Neural-network predictions (not calculations).

[ML-hybrid DFT (HSE06)] CdS2 (Pa-3, cubic), F substituting for S (FS) (remark: further charges may be stable): transition level below conduction band (+1/0) = 2.07 eV